Within ML-r2SCAN with HSE06 band edges, the VRh/AlN(0001) metal-semiconductor junction (remark: this method failed a lab check) is found to have a Schottky barrier height for electrons of 3.03 eV. Within ML-r2SCAN with HSE06 band edges, the TaIr/AlGaN$_2$(0001) metal-semiconductor junction (remark: this method failed a lab check) is found to have a Schottky barrier height for electrons of 1.75 eV. the W/4H-SiC(000-1) metal-semiconductor junction was studied in ML-r2SCAN with HSE06 band edges (remark: this method failed a lab check), where its Schottky barrier height for electrons equals 1.31 eV. Within ML-r2SCAN with HSE06 band edges, the Pt$_2$Sn$_3$/α-Ga$_2$O$_3$(0001) metal-semiconductor junction (remark: this method failed a lab check) is found to have a Schottky barrier height for electrons of 1.50 eV.